Estimates, from a fitted model

# ML-estimated ionization energy [eV]; ML-estimated enthalpy of formation [eV/atom]; ML-estimated high-frequency dielectric constant; ML-estimated elastic modulus [GPa]
Cl2I2PbZn: 7.1, -0.97, 4.6, 21.2
Na4Be0.25Zn0.75Sb2: 3.6, -0.44, 6.8, 26.7
tetragonal HgGaC4Se4N4 (I-4, tetragonal): 6.8, 0.24, 3.9, 17.2
Ag0.5Na0.5Cl: 7.2, -1.37, 3.1, 26.2
H17Pt6BrF2: 7.0, -0.19, 4.6, 33.6
Ge4Cl2O3: 6.8, -1.21, 4.5, 32.9
Cu3BiTe3: 4.9, -0.17, 17, 38.9
PbS2: 5.1, -0.36, 11, 63